crystal & space group & case & functional & remark & result \\
\hline
Sc$_{2}$PtIn(112) surface & P4/mmm & - & ML-r²SCAN & - & work function φ 3.6 eV \\
Mg$_{3}$Ga$_{2}$Si$_{3}$O$_{12}$ & Ia$\bar{3}$d & - & ML-r2SCAN+rVV10 & - & modulus of rigidity 80 GPa \\
ZrAs/AlSb(110) contact & - & - & ML-r2SCAN with HSE06 band edges & this method failed a lab check & n-type Schottky barrier height 0.9 eV \\
magnesium indium selenide (MgIn$_{2}$Se$_{4}$) & I$\bar{4}$ & (100) surface plane & ML-r2SCAN+rVV10 & - & valence band maximum below the vacuum level 6.2 eV \\
Sr9Ca3Co4Ni6Pt2 & I-4 & - & ML-r²SCAN & - & free-carrier plasma frequency 1.6 eV \\
Y$_{3}$Mg$_{7}$Sc$_{2}$(01$\bar{1}$) surface & P1 & - & ML-r²SCAN & - & work function φ 3.4 eV \\
HfTiAuN & Cmcm & - & ML-r²SCAN & - & mean linear CTE at 300 K 8 ppm/°C \\
a-Si$_{0.9}$Pr$_{0.1}$O$_{1.95}$ in contact with 4H-SiC & - & - & ML-r2SCAN with hybrid band edges & a learned potential made the glass; this method failed a lab check; 4f levels left out & CBM of Si$_{0.9}$Pr$_{0.1}$O$_{1.95}$ relative to 4H-SiC 2.7 eV \\
cubic InP(100) deposited on InCO$_{3}$(001) [Pbam] & - & - & ML-r2SCAN+rVV10 with HSE06 band edges & - & VBM of InP relative to InCO$_{3}$ 2.1 eV \\
Ge$_{9}$Sb$_{20}$Se$_{12}$Te$_{59}$ glass & - & - & ML-r2SCAN+rVV10 & a learned potential made the glass & energy of formation ΔE$_{f}$ 0.0 eV atom⁻¹ \\
ZnNbGe$_{3}$(112) surface & Pnma & - & ML-GGA-PBEsol & - & work function φ 4.4 eV \\
Ge$_{2}$Ir$_{2}$Zn & C2/c & - & ML-r²SCAN & - & predicted bandgap energy 0.0 eV \\